{"compound": "TlCuO", "space_group": "I4/mmm, No. 139", "system": "O-site C", "method": "ML-r²SCAN with HSE06 band edges", "remark": "further charges may be stable", "transition level above valence band (0/-1) [eV]": 0.88}